ML-r²SCAN gives NaCdAlF6 [Pnma] an electronic dielectric constant of 2.1. ML-r²SCAN+U and HSE06 predicts that CsNiPdF₆ [P1] has an electronic dielectric constant of 2.6. ML-r²SCAN gives ThMg3As2Se2 [R3m] a r2SCAN electronic dielectric constant of 7.3. ML-HSE06 gives Ra₈Nd₄TlBi₃O₂₄ [Cm] an electronic dielectric constant of 4.3. ML-r²SCAN and HSE06 gives ordered inverse spinel Zn₂TiO₄ an electronic dielectric constant of 4.4. ML-HSE06 predicts that DyCrGeO₅ [C2/c] has an electronic dielectric constant of 3.9. ML-r²SCAN predicts that GaV₃O₈ [P4̄] has a r2SCAN electronic dielectric constant of 4.2. ML-HSE06 gives BaFe₂GeSe₆ [C2/c] an electronic dielectric constant of 6.9. ML-r²SCAN predicts that GaReO₅ [Pnma] has a r2SCAN electronic dielectric constant of 3.1. ML-HSE06, on the structure from r²SCAN+rVV10 predicts that Li2PtS3 [C2/m] has an optical dielectric constant ε_∞ calculated with HSE06 of 8. ML-HSE06 predicts that Ca₂LuHfTh₂VO₁₂ [P1̄] has an electronic dielectric constant of 4.2. ML-r²SCAN gives Li₂BaGeO₄ [Pc] a r2SCAN electronic dielectric constant of 3.1. ML-HSE06 predicts that LiCuBO₃ [P6₃] has an electronic dielectric constant of 3.2. ML-HSE06 gives Ba₅(AsO₄)₃Cl apatite an electronic dielectric constant of 3.0. ML-HSE06 gives Y₆Ti₅Cr₄O₂₅ [P1] an electronic dielectric constant of 4.9. ML-HSE06 gives BeHg3S4 [P-43m] an electronic dielectric constant of 7.0.